Estimated by a model fitted to DFT

HfO2 (space group Pca21), complex of Ta at a Hf site and a Ti_Hf substitution by ML-predicted HSE06 -> binding energy when E_F lies at mid-gap 0.15 eV
4H-SiC, complex of an As atom occupying a C site and the Si vacancy by ML-estimated HSE06 -> binding energy (positive if they attract) (As_C(+1) + v_Si(-1) → As_C–v_Si(0)) 3 eV